Predictions of a model fitted to DFT for materials that may not exist (not calculations)

Zn (10-10)/monolayer WSSe (Se side down) junction | ML-r2SCAN+rVV10 with HSE06 band edges (remark: this method failed a lab check) | n-type SBH: 1.03 eV